| Crystal | Symmetry | System | Theory | Remark | Result |
|---|---|---|---|---|---|
| ZrRh3 on AlN(000-1) | - | - | ML-r2SCAN with HSE06 band edges | this method failed a lab check | barrier height Φ_Bn 2.45 eV |
| monoclinic Ta2Se3(10-1)/monoclinic PbTi3O7(100) interface | - | - | ML-r2SCAN+rVV10 | this method failed a lab check | ideal work of separation (W_sep) 0.43 J/m2 |
| Hf11In2Ge3Te14 | I4/m | - | ML-r²SCAN | - | shear modulus 28.5 GPa |
| Ca12Ga7Rh7Au | P-62m, hexagonal | - | ML-r²SCAN | - | resistivity ρ at 300 K 58 μΩ cm |
| Rh(111) on ScN(001) (rock salt structure) | - | - | ML-r2SCAN+rVV10 with HSE06 band edges | - | barrier height Φ_Bn 0.10 eV |
| LaAlxY1−xO3 (x = 0.5)/Ba0.5Pb0.5Hf0.75Ti0.25O3 on SrSnO3(001) | - | - | an ML model of a dielectric-dependent hybrid + SOC | this method failed a lab check | VBM of LaAl0.5Y0.5O3 relative to Ba0.5Pb0.5Hf0.75Ti0.25O3 -0.59 eV |
| silicon(IV) chloride | I-42m, tetragonal | (101) surface plane | ML-r²SCAN | - | surface formation energy 0.03 J/m2 |
| LaAgSeO | R-3m, rhombohedral | - | ML-HSE | - | estimated E_gap 2.21 eV |
| CdZnAsP | P212121 | - | ML-HSEsol | - | total (electronic + ionic) dielectric constant 19.3 |
| amorphous Si53La35Sc12 oxynitride with 11% N | - | - | an ML model of a learned potential | - | mass per unit volume 4.20 g/cm^3 |
| melt-quenched amorphous Ti72O28 (2.653 g/cm3) | - | - | ML-r2SCAN+rVV10 | a learned potential made the glass | per-atom formation energy -1.20 eV/atom |
| β-Ga2O3(100)–NbRh interface | - | - | ML-r2SCAN with HSE06 band edges | this method failed a lab check | barrier height Φ_Bn 0.35 eV |
| ScSb on AlGaN2(000-1) | - | - | ML-r²SCAN | - | interface energy E_int 0.38 J/m2 |
| Ni4Pt3Zn2 | Pmmn, orthorhombic | - | ML-r²SCAN | - | bulk elastic modulus 207 GPa |
| Ag(111)/NbC(110) | - | - | ML-r2SCAN+rVV10 | this method failed a lab check | separation work 2.45 J/m2 |
| Sc2SrZn3 | Fmmm, orthorhombic | - | ML-r²SCAN | - | shear modulus 29.5 GPa |